Pa<sub>2</sub>AlC<sub>2</sub> in #139
functional: ML-r2SCAN
plasma frequency: 3.7 eV

Cu4ZnMn in Cmc21
functional: ML-r2SCAN
plasma frequency: 5.3 eV

Ca<sub>2</sub>Ni<sub>2</sub>SbSi in #99
functional: ML-r2SCAN
plasma frequency: 3.7 eV

Y<sub>2</sub>Gd<sub>4</sub>Si<sub>3</sub>O<sub>2</sub> in #139
functional: ML-r2SCAN
plasma frequency: 2.0 eV

Ba<sub>2</sub>Ag<sub>4</sub>Cd<sub>5</sub> in #69
functional: ML-r2SCAN
plasma frequency: 3.8 eV

ScCr<sub>6</sub>GaGe<sub>5</sub> in #6
functional: ML-r2SCAN
plasma frequency: 1.6 eV

Ca<sub>3</sub>Sc<sub>15</sub>Mn<sub>3</sub>AlW<sub>2</sub> in #166
functional: ML-r2SCAN
plasma frequency: 1.4 eV

Li<sub>6</sub>La<sub>2</sub>AsRh<sub>7</sub>Au in #140
functional: ML-r2SCAN
plasma frequency: 3.4 eV